Machine-learning estimates, not calculations

According to estimated r²SCAN+rVV10, the Pb(111)/Ta-terminated TaB2(0001) (aluminium diboride structure) interface (remark: this method has passed no lab check, and failed one on pairs that react) has a work of separation of 2.61 J/m².

According to estimated r²SCAN+rVV10, I4/mcm Ir3Si(101) on I41/amd TbVO4(110) (remark: this method failed a lab check: work of separation) has a work of separation of 1.33 J/m².

According to estimated r²SCAN+rVV10, the Im-3m W(110)/R-3m RbYS2(0001) interface (remark: this method failed a lab check: work of separation) has a work of separation of 0.28 J/m².

According to estimated r²SCAN+rVV10, the Pm-3m ScPt3(100)/P4_32_12 Cu2S(101) interface (remark: this method failed a lab check: work of separation) has a work of separation of 2.29 J/m².